ML-r²SCAN+rVV10 with HSE06 band edges predicts that the tetragonal Ta₂Si(101)/orthorhombic Ta₃N₅(001) interface (remark: this method failed a lab check) has an electron barrier of 0.19 eV.

ML-r²SCAN+rVV10 with HSE06 band edges gives the tetragonal MoSi₂(110)/cubic BeS(111)B interface, coincidence cell 2 (remark: this method failed a lab check) an electron barrier of 1.94 eV.

ML-r²SCAN+rVV10 with HSE06 band edges gives the cubic TaC(100)/orthorhombic AlTaO₄(010) interface (remark: this method failed a lab check) an electron barrier of 0.62 eV.

ML-r²SCAN+rVV10 with HSE06 band edges predicts that the cubic PdAs₂(100)/cubic SrZrO₃(100) interface (remark: this method failed a lab check) has an electron barrier of 2.17 eV.

ML-r²SCAN+rVV10 with HSE06 band edges predicts that the cubic LaS(100)/rhombohedral RbSmS₂(0001) interface (remark: this method failed a lab check; 4f levels left out) has an electron barrier of 2.26 eV.

ML-r²SCAN+rVV10 with HSE06 band edges predicts that the rhombohedral Sb(011̄5)/orthorhombic Mg₂SiO₄(010) interface (remark: this method failed a lab check) has an electron barrier of 3.33 eV.

ML-r²SCAN+rVV10 with HSE06 band edges predicts that Fm-3m Rh(100) on P21/c Ba2TiO4(001) (remark: this method failed a lab check) has an electron barrier of 3.04 eV.

ML-r²SCAN+rVV10 with HSE06 band edges gives the cubic Ag(111)/tetragonal MnO₂(100) interface (remark: this method failed a lab check) an electron barrier of 0.40 eV.

ML-r²SCAN+rVV10 with HSE06 band edges predicts that the orthorhombic Ni₂Ge(100)/cubic GaAs(100) interface (remark: this method failed a lab check) has an electron barrier of 0.96 eV.

ML-r²SCAN+rVV10 with HSE06 band edges predicts that Cmce Ga(111) on P42/mnm SnO2(100), fit 2 (remark: this method failed a lab check) has an electron barrier of -0.40 eV.

ML-r²SCAN+rVV10 with HSE06 band edges gives the cubic PdAs₂(100)/rhombohedral LaSb₅O₁₂(101̄4) interface (remark: this method failed a lab check) an electron barrier of 1.84 eV.

ML-r²SCAN+rVV10 with HSE06 band edges gives the tetragonal In(101)/cubic TaRuSb(110) interface (remark: this method failed a lab check) an electron barrier of 0.56 eV.

ML-r²SCAN+rVV10 with HSE06 band edges gives the hexagonal ZrNi₃(101̄0)/hexagonal MoS₂(0001) interface, coincidence cell 2 (remark: this method failed a lab check) an electron barrier of 0.60 eV.

ML-r²SCAN+rVV10 with HSE06 band edges predicts that the hexagonal Mg(0001)/rhombohedral CaCN₂(011̄2) interface (remark: this method failed a lab check) has an electron barrier of 1.91 eV.

ML-r²SCAN+rVV10 with HSE06 band edges predicts that the monoclinic CuAl(001)/tetragonal RuIn₃(100) interface (remark: this method failed a lab check) has an electron barrier of 0.22 eV.

ML-r²SCAN+rVV10 with HSE06 band edges gives Fm-3m Pt(111) on P4/nmm LaSF(101), fit 3 (remark: this method failed a lab check) an electron barrier of 0.53 eV.

ML-r²SCAN+rVV10 with HSE06 band edges gives the cubic VTc(110)/tetragonal Cu₂HgSiTe₄(001) interface (remark: this method failed a lab check) an electron barrier of 0.44 eV.

ML-r²SCAN+rVV10 with HSE06 band edges predicts that P4/mmm CoPt(100) on I-43d Th3Sb4(110) (remark: this method failed a lab check) has an electron barrier of -0.11 eV.

ML-r²SCAN+rVV10 with HSE06 band edges predicts that the tetragonal In(101)/trigonal Nd₂O₂S(0001) interface (remark: this method failed a lab check; 4f levels left out) has an electron barrier of 1.22 eV.

ML-r²SCAN+rVV10 with HSE06 band edges predicts that the hexagonal Nd(0001)/trigonal BaMg₂P₂(0001) interface (remark: this method failed a lab check; 4f levels left out) has an electron barrier of 0.14 eV.

ML-r²SCAN+rVV10 with HSE06 band edges gives the rhombohedral PdCoO₂(0001)/rhombohedral CaCO₃(101̄1) interface (remark: this method failed a lab check) an electron barrier of 3.04 eV.

ML-r²SCAN+rVV10 with HSE06 band edges gives Cmcm LaRh(010) on Pm-3m SrTiO3(100) (remark: this method failed a lab check) an electron barrier of 0.19 eV.

ML-r²SCAN+rVV10 with HSE06 band edges gives the TaN(101̄0) [P6̄m2]/tetragonal AlInP₂(112) [zincblende (110)] interface, coincidence cell 3 (remark: this method failed a lab check) an electron barrier of 0.99 eV.

ML-r²SCAN+rVV10 with HSE06 band edges predicts that the cubic Ta(100)/trigonal CaCd₂As₂(0001) interface (remark: this method failed a lab check) has an electron barrier of 0.24 eV.